amorphous Y56Bi44 oxynitride with 47% N
functional: ML-r2SCAN
remark: a learned potential made the glass
static dielectric constant: 24.1

amorphous Zr53N35H12 at 1.821 g/cm³
functional: ML-r2SCAN
remark: a learned potential made the glass
static dielectric constant: 17.1

amorphous hafnium yttrium oxynitride (Hf0.5Y0.5O0.893N0.571)
functional: ML-r2SCAN
remark: a learned potential made the glass
static dielectric constant: 21.7

a-Sn0.66In0.18Zn0.1Al0.06Ox
functional: ML-r2SCAN
remark: a learned potential made the glass
static dielectric constant: 14.7

a-La0.42Ti0.36Hf0.22Ox
functional: ML-r2SCAN
remark: a learned potential made the glass
static dielectric constant: 23.4

amorphous Cr53Si30Ba9Ti8 oxide
functional: ML-r2SCAN
remark: a learned potential made the glass
static dielectric constant: 9.6

a-Hf0.75Al0.16B0.09Ox
functional: ML-r2SCAN
remark: a learned potential made the glass
static dielectric constant: 16.3

amorphous Hf67Al21Sc8Ta4 oxide
functional: ML-r2SCAN
remark: a learned potential made the glass
static dielectric constant: 17.3